At the ML-r2SCAN meta-GGA level, Rh₅ZnMgBa in P2/m shows an interband ε2 (1 eV) of 45.9.
According to ML-r2SCAN meta-GGA, CrSiP₂F in P4/mmm has a mean sound speed of 4.54 km/s.
According to ML-r2SCAN+rVV10 shifted to the HSE06 gap, LaGdRb₂S₄ in P3̄m1 has a refractive index at long wavelengths of 2.14.
According to ML-r2SCAN meta-GGA, PtMoBaP₂ in I4̄m2 has a bulk over shear modulus of 2.26.
According to ML-r2SCAN+rVV10 shifted to the HSE06 gap, TiAgPSe15S2 in P-1 has a direct absorption at 589 nm of 7.2 per μm.
At the ML-r2SCAN meta-GGA level, Pd₂Ga₁₀MgPr₃ in R3̄ shows a colour CIELAB (L*) of 82.6.
According to ML-r2SCAN meta-GGA, La₂NZn in P4/mmm has a cohesive energy of 4.32 eV/atom.
According to ML-r2SCAN meta-GGA, Zn₄Pt₅Pd in P4/mmm has a transverse sound speed of 2.06 km/s.